Rough figures, taken from calculations and perturbed at random.

The approximate hybrid DFT (HSE06) (1+/1−) charge transition level below the CBM for a Be-for-Ga substitution complexed with a N-for-O substitution in β-Ga<sub>2</sub>O<sub>3</sub> (remark: Be_Ga–N_O(+1) is lower with its parts further apart) is 2.2 eV.
Our approximate hybrid DFT (HSE06) estimate of the E<sub>rel</sub> (Ga site, Al<sub>0.5</sub>Ga<sub>0.5</sub>As interior, main interface site = 0) for a substitutional In impurity (Al or Ga site) at the Al<sub>0.5</sub>Ga<sub>0.5</sub>As/GaAs(001) interface (areal density 1.56 × 10¹⁴ cm⁻²) is about -0.02 eV.
The approximate hybrid DFT (HSE06) (4+/2+) charge transition level below the CBM for a N-for-O substitution in m-ZrO<sub>2</sub> is about 3.53 eV.
We consider the Ge/Si(110) heterojunction with B on an interfacial Ge or Si site (areal density 1.59 × 10¹⁴ cm⁻²), for which the approximate DFT (r2SCAN) solute energy relative to the main interface site (Ge site, second atomic layer on the Ge side) is about -0.01 eV.
The approximate DFT (r2SCAN) number for the (2−/4−) charge transition level above the VBM of a C-for-O substitution complexed with a Sn-for-Hf substitution in monoclinic HfO<sub>2</sub> (P2<sub>1</sub>/c) (remark: some electrons of C_O–Sn_Hf(-4) may be the host's own) is 4.58 eV.
In approximate hybrid DFT (HSE06), the 3D migration energy barrier E<sub>m</sub> associated with diffusion of interstitial Cl in ZnTe (singly positive) (remark: The final single points moved r2SCAN's barrier by -0.15 eV, so it depends on the k-points, or on which electronic state a run finds) is about 0.41 eV.
Q: What is the approximate r2SCAN+rVV10 with HSE06 band edges conduction-band offset (top layer minus the bottom layer) for ZrS2 on Mo0.5W0.5Se2? A: -1.3 eV.
Result for a Cl-for-O substitution complexed with a F-for-O substitution in m-ZrO<sub>2</sub>, approximate DFT (r2SCAN) level, (2+/1+) charge transition level above the VBM: 3.91 eV.
For I4/mmm TiAl3(112) on Imma MgB7(011) (remark: this method failed a lab check: work of separation), the approximate r2SCAN+rVV10 work of separation is 3.0 J/m2.
Question: For a crystalline W<sub>3</sub>MoC<sub>4</sub>/a-ZrO<sub>2</sub> stack, interfacial oxygen 4.5 nm⁻² (remark: a learned potential made the glass), what is the rigid work of separation in approximate DFT (r2SCAN)? Answer: 3.77 J/m2.
The approximate r2SCAN+rVV10 with HSE06 band edges value of the valence-band offset (bottom layer minus the top layer) for Bi2Te2Se on WSi2N4 (remark: this method failed a lab check: barrier for holes) is -0.13 eV.
In the case of diffusion of interstitial Co in ZnTe (singly positive, unpaired electrons: 2) (remark: The search reached its limit of time before it had tried every likely hop, so a lower path is likelier than usual), the 3D migration energy barrier E<sub>m</sub> from approximate hybrid DFT (HSE06) is 0.49 eV.
Note on the In<sub>0.0625</sub>Al<sub>0.9375</sub>As<sub>0.4375</sub>P<sub>0.5625</sub>/GaAs heterojunction (substrate: GaAs(001)): conduction-band offset (second layer minus the first layer) with approximate HSE06 + SOC is 0.1 eV.
Within approximate r2SCAN+rVV10 with HSE06 band edges, the Schottky barrier to the conduction band for Fm-3m TiC(100) on Pnma BaI2(100) (remark: this method failed a lab check: a barrier's change between two metals on one substrate) comes to 1.78 eV.
